Task: estimate the ML-r²SCAN with HSE06 band edges result for Li vacancy in K2Na2Li3Hf5Ag3Cl30 (Pm) (remark: further charges may be stable).
Answer: ε(0/1−) − E_v 1.2 eV

Task: estimate the ML-DD-RSH-CAM result for a hydrogen-site vacancy in rhombohedral Na2LiAlH6 (R-3m) (remark: further charges may be stable).
Answer: ε(0/1−) − E_v 4.5 eV

Task: estimate the ML-r²SCAN with HSE06 band edges result for a boron-on-rubidium antisite defect in monoclinic RbSbB2O6 (Cc) (remark: further charges may be stable).
Answer: ε(0/1−) − E_v 4.0 eV

Q: What does ML-r²SCAN with HSE06 band edges give for Al on Ge's site in GeO2 (P3121) (remark: further charges may be stable)?
A: The ε(0/1−) − E_v is 2.2 eV.

Q: What does ML-r²SCAN with HSE06 band edges give for interstitial Sn in Sr5Sn2P6 (C2/c) (remark: further charges may be stable)?
A: The ε(0/1−) − E_v is 1.1 eV.

Task: estimate the ML-DFT-HSE06 result for Cl on O's site in Pd(NO3)2 (P21/c) (remark: further charges may be stable).
Answer: ε(0/1−) − E_v 2.2 eV

Q: What does ML-DD-RSH-CAM give for a nitrogen-on-selenium antisite defect in hexagonal Hf2N2Se (P63/mmc) (remark: further charges may be stable)?
A: The ε(0/1−) − E_v is 0.0 eV.

Task: estimate the ML-DFT-HSE06 result for substitutional magnesium on the lutetium site in monoclinic LuTaO4 (P2/c) (remark: further charges may be stable).
Answer: ε(0/1−) − E_v 0.5 eV

Task: estimate the ML-DFT-HSE06 result for substitutional nitrogen on the sulfur site in monoclinic RbBS3 (P21/c) (remark: further charges may be stable).
Answer: ε(0/1−) − E_v 1.3 eV

Task: estimate the ML-DFT-HSE06 result for substitutional indium on the tin site in monoclinic Ca2PtSnO6 (P21/c) (remark: further charges may be stable).
Answer: ε(0/1−) − E_v 0.3 eV

Q: What does ML-r²SCAN+rVV10 with HSE06 band edges give for substitutional carbon on the arsenic site in chalcopyrite In0.5Ga0.5As (remark: further charges may be stable)?
A: The ε(0/1−) − E_v is 0.0 eV.

Q: What does ML-r²SCAN with HSE06 band edges give for a native hydrogen interstitial in rhombohedral ZnSnH6 (R-3) (remark: further charges may be stable)?
A: The ε(0/1−) − E_v is 2.6 eV.